AgZnPO<sub>4</sub> (space group #14), Li<sub>Zn</sub> defect, in the growth limit that most favours this defect by ML-r2SCAN with HSE06 band edges (remark: further charges may be stable) → formation energy with Fermi level in mid gap 0.44 eV
Pb<sub>0.5</sub>Sr<sub>0.5</sub>TiO<sub>3</sub>/BiYO<sub>3</sub> heterojunction on a (001) BaHf<sub>0.5</sub>Sn<sub>0.5</sub>O<sub>3</sub> substrate by an ML model of a dielectric-dependent hybrid+SOC (remark: this method failed a lab check) → hole barrier from the first layer into the second -0.11 eV
KBaTiNbO<sub>6</sub> (space group #17) by ML-hybrid DFT (HSE06) → estimated band gap 3.29 eV
Ag₂Ba₂CeSe₅ (space group #12) by ML-r2SCAN+rVV10 → bulk modulus 47.5 GPa
RhSe<sub>2</sub>(111) surface (space group #205) by ML-DFT (r2SCAN) → work function 5.30 eV
Y<sub>3</sub>SnN(100) surface (space group #127) by ML-DFT (r2SCAN) → work function 2.67 eV
BeBH4 (space group C2/m) by ML-DFT (r2SCAN) → energy of formation -0.04 eV per atom
NaThSnPd<sub>2</sub>Se<sub>4</sub> (space group #156) by ML-DFT (r2SCAN) → estimated band gap 0.29 eV